| formula | space group | method | result |
|---|---|---|---|
| Hf$_5$Ge$_2$Sb$_2$ | Cmce, No. 64 | ML-r2SCAN | intensity reflection coefficient at 633 nm 47 % |
| Mn$_2$VP$_3$O$_6$ | P4/mmm, No. 123 | ML-r2SCAN+U | energy of the lowest non-ferromagnetic order relative to the ferromagnetic state -80 meV per magnetic atom |